Estimated by a model fitted to DFT

Crystal  Symmetry  Case  Functional  Remark  Result
alpha-Al2O3  R-3c  Be on Al's site next to Be on Al's site  surrogate HSE06  -  binding energy Eb (Be_Al⁰ + Be_Al⁺ ⇌ (Be_Al-Be_Al)⁺, energy released on pairing) 1.01 eV
monoclinic zirconia  -  Mo incorporated on the Zr sublattice neighboring Y incorporated on the Zr sublattice (Mo_Zr–Y_Zr)  estimated HSE06  shallow levels aren't counted  (-/2-) double acceptor level above the valence band 4.71 eV
β-gallium oxide  -  Ca incorporated on the Ga sublattice neighboring Mo incorporated on the Ga sublattice (Ca_Ga–Mo_Ga)  ML-predicted HSE06  shallow levels aren't counted  (0/-) acceptor level below the conduction band 0.57 eV
wurtzite GaN  P63mc  Si on Ga's site next to interstitial Cu  ML-HSE06  shallow levels aren't counted  (3+/2+) triple donor level above the valence band 0.02 eV
c-boron nitride  -  Al incorporated on the B sublattice neighboring Ti incorporated on the B sublattice (Al_B–Ti_B)  ML-estimated HSE06  -  binding energy Eb (neutral defects, energy released on pairing) 0.09 eV
rhombohedral lanthanum aluminate  -  migration of the Br interstitial, singly negative  ML-estimated r2SCAN  -  migration barrier 1.26 eV
polar orthorhombic hafnium oxide  Pca2₁  Sr incorporated on the Hf sublattice neighboring interstitial Cu (Sr_Hf–Cuᵢ)  estimated HSE06  shallow levels aren't counted  (0/-) acceptor level above the valence band 2.69 eV
diamond-cubic silicon  -  migration of the Ni interstitial, singly positive  surrogate r2SCAN  -  migration barrier 0.18 eV
B1 magnesium oxide  -  Ca incorporated on the Mg sublattice neighboring Y incorporated on the Mg sublattice (Ca_Mg–Y_Mg)  ML-estimated HSE06  shallow levels aren't counted  (+/0) donor level above the valence band 6.33 eV
w-aluminum nitride  -  Fe incorporated on the Al sublattice neighboring Mo incorporated on the Al sublattice (Fe_Al–Mo_Al)  ML-estimated HSE06  -  binding energy Eb (Fe_Al⁰ + Mo_Al⁺ ⇌ (Fe_Al-Mo_Al)⁺, energy released on pairing) 0.19 eV
low quartz (silica)  -  Si-on-O antisite neighboring a missing O atom (Si_O–v_O)  ML-estimated HSE06  -  binding energy Eb (Si_O²⁻ + v_O⁰ ⇌ (Si_O-v_O)²⁻, energy released on pairing) 1.35 eV
cuprite cuprous oxide  -  C incorporated on the O sublattice neighboring I incorporated on the O sublattice (C_O–I_O)  ML-estimated HSE06  -  binding energy Eb (EF at the VBM, energy released on pairing) 0.62 eV
bixbyite indium oxide  Ia3̄  Se incorporated on the O sublattice neighboring interstitial H (Se_O–Hᵢ)  ML-predicted HSE06  -  binding energy Eb (Se_O²⁺ + Hᵢ⁺ ⇌ (Se_O-Hᵢ)³⁺, energy released on pairing) -0.46 eV
C  Fd-3m  interstitial C next to interstitial K  surrogate HSE06  -  binding energy Eb (EF at the CBM, energy released on pairing) 4.84 eV
4H-SiC  P63mc  S on Si's site next to Ti on Si's site  estimated HSE06  -  binding energy Eb (S_Si⁰ + Ti_Si⁻ ⇌ (S_Si-Ti_Si)⁻, energy released on pairing) 0.65 eV
β-silicon nitride  -  S incorporated on the N sublattice neighboring Zr incorporated on the Si sublattice (S_N–Zr_Si)  ML-predicted HSE06  -  binding energy Eb (S_N⁺ + Zr_Si⁰ ⇌ (S_N-Zr_Si)⁺, energy released on pairing) 0.17 eV
wurtzite ZnO  P63mc  S on O's site next to Ta on Zn's site  ML-HSE06  shallow levels aren't counted  (2+/+) double donor level above the valence band 2.11 eV
anatase (titanium dioxide)  -  Be incorporated on the Ti sublattice neighboring Mn incorporated on the Ti sublattice (Be_Ti–Mn_Ti)  surrogate HSE06  -  binding energy Eb (neutral defects, energy released on pairing) 0.64 eV
zinc-blende gallium phosphide  -  migration of the Mo interstitial, triply positive  estimated r2SCAN  -  migration barrier 1.73 eV
zinc-blende SiGe  F-43m  C on Ge's site next to Pd on Ge's site, an ordered alloy  estimated HSE06  -  binding energy Eb (C_Ge⁰ + Pd_Ge⁻ ⇌ (C_Ge-Pd_Ge)⁻, energy released on pairing) 0.22 eV
cubic gallium antimonide  -  La incorporated on the Ga sublattice neighboring a missing Ga atom (La_Ga–v_Ga)  estimated HSE06  -  binding energy Eb (neutral defects, energy released on pairing) 0.58 eV
hexagonal lanthanum oxide  -  migration of the Nb interstitial, triply positive  ML-predicted r2SCAN  -  migration barrier 1.78 eV
HZO (HfZrO₄)  Pc  interstitial Li neighboring interstitial Mn (Liᵢ–Mnᵢ), an ordered alloy  ML-predicted HSE06  shallow levels aren't counted  (2-/3-) triple acceptor level above the valence band 5.58 eV
SrTiO3  I4/mcm  Al migration by the interstitial mechanism, tetragonal, charge +3  ML-r2SCAN  -  migration barrier 0.81 eV